## Cs2 Hg1 S4 Sn1 (P2/c), tin-on-cesium antisite defect (SnCs), in the growth that favours it most
ML-r²SCAN+rVV10 with HSE06 band edges results
remark: further charges may be stable
defect formation energy at mid-gap: 1.3 eV

## Ag4 Ba3 Se9 Sn2 (P1)
ML-r²SCAN results
static dielectric constant κ: 14

## amorphous Al0.52B0.18Ca0.15Ge0.15Ox
ML-r²SCAN with HSE06's shift results
remark: a learned potential made the glass; this method failed a lab check
predicted Tauc gap: 5.3 eV

## Ir1 Ta1 W1 (Imm2)
ML-r²SCAN results
plasma energy ħω_p: 6.0 eV

## Li2 Pd3 S6 Sb12 Se18 Tl4 (C2/m)
ML-r²SCAN+rVV10 results
r2SCAN-BTE orientationally averaged lattice thermal conductivity at room temperature in the isotopically pure limit: 0.5 W/(m·K)

## ScNiBP (P4/nmm)
ML-GGA-PBEsol results
bulk elastic modulus: 166 GPa

## Cl1 F2 Na1 O2 (Cmcm)
ML-r²SCAN results
predicted band gap Eg: 3.9 eV

## Ca4 Mg1 O5 (I4), neutral magnesium monovacancy (VMg), Mg-rich
ML-r²SCAN results
E_f: 8.1 eV

## I4/mmm Sm2O2Te(103) on I-4 Cu2ZnSnS4(100)
ML-r²SCAN+rVV10 with HSE06 band edges results
remark: 4f levels left out
VBO (Sm2O2Te − Cu2ZnSnS4): 0.4 eV

## Ba2Se3 (Cmc21), (100) surface, from the bulk band edges
ML-HSE06 results
ionization energy: 4.7 eV

## amorphous Se0.55Ge0.28Ta0.17
ML-r²SCAN+rVV10 results
remark: a learned potential made the glass
density: 5.9 g/cc

## Ag1 F4 Rh1 (I4/mcm), rhodium monovacancy (VRh)
ML-r²SCAN with HSE06 band edges results
remark: further charges may be stable
trap level Et − Ev (+/0): 0.4 eV